{"formula": "monolayer WSSe (S side down) on Td-WTe2", "xc": "ML-r2SCAN+rVV10", "unrelaxed separation energy per unit area [J m⁻²]": 0.26}